Rough figures, taken from calculations and perturbed at random

We ran approximate HSE06 on a complex of the W-on-In substitution and a single In vacancy at nearest-neighbour separation in InGaZnO4 (space group P2/m) (an ordered alloy) (remark: W_In(+3) may not be converged) and found that its binding energy (positive if they attract) (W_In(+3) + v_In(-1) → W_In–v_In(+2)) is 2.02 eV.
We ran approximate HSE06 on the 1NN complex of a vacancy left by a missing Si atom with the H interstitial in β-Si3N4 (remark: the host may rearrange around v_Si–H_i(0); v_Si can rearrange into a lower defect) and found that its binding energy for all-neutral constituents is 5.12 eV.